ML-r2SCAN+rVV10 predicts that amorphous Ta80Ge14Gd6 oxide (remark: a learned potential made the glass) has a density of 7.06 g/cm³. ML-r2SCAN with HSE06 band edges predicts that Cu vacancy in RbCuZrSe3 (Cmcm) (remark: further charges may be stable) has a (-/0) CTL above the VBM of 0.01 eV. ML-r2SCAN predicts that the (310) surface of BaPt4Nb4 (I4/m) has a WF of 3.58 eV. ML-r2SCAN+rVV10 with HSE06 band edges predicts that As on Se's site in KAuSe (Cmcm) (in the growth that favours it most) (remark: further charges may be stable) has a defect formation enthalpy with the Fermi energy at midgap of 1.02 eV. ML-r2SCAN predicts that Ag2 Br30 Li3 Tl25 (C2/m, No. 12) has an estimated VBM–CBM gap of 2.27 eV. an ML model of a dielectric-dependent hybrid + SOC gives β-AlGaO3/β-Al0.75In0.25GaO3 on β-Al0.5Ga1.5O3(001) (remark: this method failed a lab check) a valence band offset (β-AlGaO3 relative to β-Al0.75In0.25GaO3) of -0.11 eV. ML-r2SCAN predicts that Ca2 Cu3 Ga1 O8 Pb2 (P4/mmm, No. 123) has a hole effective mass mp* of 0.76 m_e. ML-r2SCAN+rVV10 gives a single Na ↔ Sn site swap in Cd3 H6 Na8 S14 Sn3 (P-1, No. 2) (charge: 0) a formation energy of a pair of neighbouring anti-site defects of 1.57 eV.